ML estimates for real and hypothetical materials (not first-principles results).

According to ML-r2SCAN+rVV10 with HSE06 band edges, rhenium(0001) deposited on indium tantalate (010) (wolframite structure) has a Schottky barrier to the conduction band of 1.6 eV. According to ML-r2SCAN+rVV10 with HSE06 band edges, yttrium(0001) deposited on Sr-ended strontium hafnate (101) (orthorhombic perovskite structure) has a Schottky barrier to the conduction band of 1.1 eV. At the ML-r2SCAN+rVV10 with HSE06 band edges level, Ir(001) on La2SiO5(−101) (X1 oxyorthosilicate structure) shows a Schottky barrier to the conduction band of 3.4 eV. According to ML-r2SCAN+rVV10 with HSE06 band edges, ruthenium(0001) deposited on potassium bromide (110) (rock salt structure) has a Schottky barrier to the conduction band of 2.1 eV. According to ML-r2SCAN+rVV10 with HSE06 band edges, Cu(001) on Hf-ended SrHfO3(101) (orthorhombic perovskite structure) has a Schottky barrier to the conduction band of 2.5 eV. At the ML-r2SCAN+rVV10 with HSE06 band edges level, tantalum(110) deposited on La-ended lanthanum oxyorthosilicate (010) (X1 oxyorthosilicate structure) shows a Schottky barrier to the conduction band of 1.8 eV. At the ML-r2SCAN+rVV10 with HSE06 band edges level, Sb(0001) on TiO2(101) (anatase structure) shows a Schottky barrier to the conduction band of 0.3 eV. At the ML-r2SCAN+rVV10 with HSE06 band edges level, nickel monoaluminide (110) deposited on calcium zirconate (001) (orthorhombic perovskite structure) shows a Schottky barrier to the conduction band of 1.7 eV. According to ML-r2SCAN+rVV10 with HSE06 band edges, Ag(111) on YF3(111) (β-YF3 structure) has a Schottky barrier to the conduction band of 4.3 eV. At the ML-r2SCAN+rVV10 with HSE06 band edges level, AgMg(110) deposited on niobium pentoxide (100) (B-type pentoxide structure) shows a Schottky barrier to the conduction band of 0.3 eV. At the ML-r2SCAN+rVV10 with HSE06 band edges level, Pt(111) on YOF(0001) (rhombohedral oxyfluoride structure) shows a Schottky barrier to the conduction band of 4.3 eV. At the ML-r2SCAN+rVV10 with HSE06 band edges level, In(101) on BaSO4(100) (baryte structure) shows a Schottky barrier to the conduction band of 2.9 eV. According to ML-r2SCAN+rVV10 with HSE06 band edges, Ti(0001) on ZrO2(111) (baddeleyite structure) has a Schottky barrier to the conduction band of 0.9 eV. According to ML-r2SCAN+rVV10 with HSE06 band edges, ruthenium aluminide (110) deposited on TiO2-ended strontium titanate (001) (cubic perovskite structure) has a Schottky barrier to the conduction band of 0.3 eV. At the ML-r2SCAN+rVV10 with HSE06 band edges level, nickel(001) deposited on lanthanum oxybromide (001) (matlockite structure) shows a Schottky barrier to the conduction band of 1.4 eV. At the ML-r2SCAN+rVV10 with HSE06 band edges level, Al(111) on BaSO4(001) (baryte structure) shows a Schottky barrier to the conduction band of 3.2 eV. According to ML-r2SCAN+rVV10 with HSE06 band edges, chromium(110) deposited on magnesium carbonate (101̄4) (calcite structure) has a Schottky barrier to the conduction band of 2.3 eV. According to ML-r2SCAN+rVV10 with HSE06 band edges, iron(110) deposited on disilicon dinitride oxide (010) (sinoite structure) has a Schottky barrier to the conduction band of 3.9 eV. At the ML-r2SCAN+rVV10 with HSE06 band edges level, palladium(001) deposited on silicon carbide (110) (zinc blende structure) shows a Schottky barrier to the conduction band of 0.9 eV. At the ML-r2SCAN+rVV10 with HSE06 band edges level, titanium(0001) deposited on zirconia(001) (tetragonal zirconia structure) shows a Schottky barrier to the conduction band of 0.9 eV. According to ML-r2SCAN+rVV10 with HSE06 band edges, Al(111) on SrO-ended SrTiO3(001) (cubic perovskite structure) has a Schottky barrier to the conduction band of 0.1 eV. According to ML-r2SCAN+rVV10 with HSE06 band edges, chromium(110) deposited on ceria(110) (fluorite structure) has a Schottky barrier to the conduction band of 0.5 eV. At the ML-r2SCAN+rVV10 with HSE06 band edges level, copper(001) deposited on antimony trioxide (100) (valentinite structure) shows a Schottky barrier to the conduction band of 1.1 eV. At the ML-r2SCAN+rVV10 with HSE06 band edges level, Pt(001) on BiOCl(001) (matlockite structure) shows a Schottky barrier to the conduction band of 0.3 eV.